Predictions of a model fitted to DFT (not first-principles results)

Formula  Space group  System  Functional  Remark  (0/-) thermodynamic transition level above the valence band edge [eV]
scandium nitride  F-43m, cubic  Si_N  ML-r2SCAN with HSE06 band edges  further charges may be stable  2.22
LiGeSiP3  Cm  P vacancy  ML-HSE06  further charges may be stable  0.55
barium tellurite  P21, monoclinic  N_O  ML-r2SCAN with HSE06 band edges  further charges may be stable  2.01
Hf(CN2)Cl2  Cmmm, orthorhombic  V_Hf  ML-r2SCAN with HSE06 band edges  further charges may be stable  1.53
CsAsSe2  Pbca, orthorhombic  C_As  ML-HSE06  further charges may be stable  0.80
SrLa2Al2O7  I4/mmm, tetragonal  Zn_Al  ML-r2SCAN with HSE06 band edges  further charges may be stable  0.98
Cs3NbTeS3  P-1, triclinic  Nb_Te  ML-r2SCAN+rVV10 with HSE06 band edges  further charges may be stable  2.28
Er3GaS6  Cmc21  Ga vacancy  ML-r2SCAN with HSE06 band edges  further charges may be stable; 4f levels left out  1.03
AgCdInSe3  Cm, monoclinic  Zr_Se  ML-DD-RSH-CAM  further charges may be stable  1.13
AlGa2As3  Cc, monoclinic  Mn_Ga  ML-HSE06  further charges may be stable  0.17
KTiHF6  Ibam, orthorhombic  O_F  ML-r2SCAN with HSE06 band edges  further charges may be stable  3.84
Ca2Nd3SbSe5  Cm  Nd on Se's site  ML-DD-RSH-CAM  further charges may be stable; 4f levels left out  1.17
NaHf2(AsO4)3  R-3c  C on As's site  ML-HSE06  further charges may be stable  1.45
GaAl2As3  Cc, monoclinic  Be_Ga  ML-HSE06  further charges may be stable  0.01
HfO2  Pbca  Ta on Hf's site  ML-HSE06  further charges may be stable  5.18
Tm3B5O12  Pmna, orthorhombic  Be_B  ML-HSE06  further charges may be stable; 4f levels left out  0.79
CuHg2InP4  Pmn21, orthorhombic  Hg_In  ML-r2SCAN with HSE06 band edges  further charges may be stable  0.00
Ba2MgWO6  Fm-3m  K on Ba's site  ML-r2SCAN with HSE06 band edges  further charges may be stable  0.75
nickel ferrite  Imma, orthorhombic  vanadium replacing Ni  ML-HSE06  further charges may be stable  2.73
In4Sn3O12  P1, triclinic  Hf_Sn  ML-r2SCAN with HSE06 band edges  further charges may be stable  3.51
Si4CN4  P21  Co on Si's site  ML-r2SCAN with HSE06 band edges  further charges may be stable  1.72
Lu2In3P5  P3m1, trigonal  vanadium replacing Lu  ML-HSE06  further charges may be stable  0.64
Mg2InSbN4  Pmn21  Fe on In's site  ML-HSE06  further charges may be stable  2.21
Ca2MoTc2O12  C2/c, monoclinic  V_O  ML-DD-RSH-CAM  further charges may be stable  5.37
ordered CuGa0.5Al0.5Se2  I-42m, tetragonal  N_Se  ML-r2SCAN with HSE06 band edges  further charges may be stable  0.32
ordered Cs0.5Na0.5AgTe  P-3m1, trigonal  V_Cs  ML-r2SCAN with HSE06 band edges  further charges may be stable  0.02
germanium  Fd-3m, cubic  Ni_Ge  ML-HSE06  further charges may be stable  0.30
ordered Mg0.5Zn0.5Se  I-42d, tetragonal  Se_Mg  ML-r2SCAN+rVV10 with HSE06 band edges  further charges may be stable  2.14
CuSCN  P63mc  P on S's site  ML-r2SCAN with HSE06 band edges  further charges may be stable  1.17
ordered NaAlSe0.5S1.5  C2, monoclinic  Se_Na  ML-r2SCAN+rVV10 with HSE06 band edges  further charges may be stable  1.83
Li(NH3)BH4  Pnma  Si on N's site  ML-r2SCAN+rVV10 with HSE06 band edges  further charges may be stable  5.12
WS2  R3m  Re on W's site  ML-r2SCAN+rVV10 with HSE06 band edges  further charges may be stable  1.43